Q: What does ML-HSE06 give for KCeAgSe3 in P2_1/m?
A: The estimated band gap is 1.27 eV.

Q: What does an ML model of an optimally tuned hybrid with spin-orbit coupling give for lead diselenide (PbSe2) in R-3m?
A: The estimated band gap is 0.32 eV.

Q: What does ML-HSE06 give for HfFe3(SO4)4 in Pmn2_1?
A: The estimated band gap is 3.77 eV.

Q: What does ML-r2SCAN give for WRh3/α-Ga2O3(0001)?
A: The interface energy is 2.17 J/m².

Q: What does ML-r2SCAN give for Co56P16C28 glass (at.%) (remark: a learned potential made the glass)?
A: The formation energy E_f is 0.13 eV/atom.

Task: estimate the ML-r2SCAN+U+rVV10 result for the (10-14) surface of Cs4CdCl6 in R-3c.
Answer: surface energy σ 0.27 J/m²

Task: estimate the ML-HSE06 result for NaSmP2S6 in P2_1/c (remark: 4f levels left out).
Answer: estimated band gap 3.73 eV

Task: estimate the ML-r2SCAN with HSE06 band edges result for interstitial N in Hf2N2S in P-3m1 (remark: further charges may be stable).
Answer: (1+/0) thermodynamic transition level above the valence band edge 0.14 eV